## ordered Hf₁.₅Ti₀.₅CSb (space group P3m1, #156)
ML-r2SCAN results
unscreened intraband plasma energy: 5.00 eV

## Y₂Fe₇ intermetallic (space group Imm2, #44)
ML-r2SCAN results
unscreened intraband plasma energy: 3.03 eV

## Pt₆Zn₅Ga intermetallic (space group C2, #5)
ML-r2SCAN results
unscreened intraband plasma energy: 6.71 eV

## Y₃Ag₃Ga intermetallic (space group C2/m, #12)
ML-r2SCAN results
unscreened intraband plasma energy: 2.85 eV

## F₂PdZn₃ (space group Fmmm, #69)
ML-r2SCAN results
unscreened intraband plasma energy: 4.39 eV

## Pr₂NiGa₁₂ intermetallic (space group P4/nbm, #125)
ML-r2SCAN results
unscreened intraband plasma energy: 3.93 eV

## Mn₂CoSi (manganese cobalt silicide) (space group F-43m, #216)
ML-r2SCAN results
unscreened intraband plasma energy: 2.93 eV

## Ba₅Cr₆SiSn₂Ge₃ (space group I4/mcm, #140)
ML-r2SCAN results
unscreened intraband plasma energy: 1.57 eV